KLi6WO6 displays an ML-estimated atomic volume Ω of 10.43 Å³.

So the ML-estimated atomic volume of HgO8P2Sr2 is 13.64 Å³.

Lab notebook, p. 12: O28P6Sb2Si3Ti, ML-estimated volume per atom V₀ = 12.73 Å³

In Cl3NaSr, ML-estimated volume per atom is 27.2 Å³.

// CeEu4O23Ru6Yb3: ML-estimated volume per atom is 12.31 Å³

Answer: the room-temperature ML-estimated volume per atom of sodium tellurate dihydrate is 11.02 Å³.

Sample: FHo3O10Ti3. Known ML-estimated atomic volume: 11.6 Å³.

Ag2F4H2Te3Ti is known to have a room-temperature ML-estimated volume per atom of 18.46 Å³.